Estimates, from a fitted model

Columns: ML-estimated bandgap [eV]; ML-estimated melting point T_m [K]; ML-estimated linear thermal expansion coefficient [10⁻⁶/K]; ML-estimated thermal conductivity [W/(m K)]; ML-estimated Debye temperature [K]
Gd0.98Eu0.01Tb0.0097Y0.0003AlO3 = 7.11 2266 8.4 5.7 600
BiNiSe3 = 0.33 994 13.7 1.1 190
CsS4Te = 2.16 654 27.8 0.71 150
Cl2O5Sm2Sr3 = 4.90 1996 13.4 1.9 330
EuGeRbS4 = 1.74 1138 19.0 1.3 200
NaSbO2(SeO3) (Pbcm) = 4.11 1104 19.0 2.8 340
In0.96Ga0.04N (F-43m, cubic) = 0.96 1617 4.0 47 390
InKSe4Zn2 = 2.34 1182 16.7 1.3 200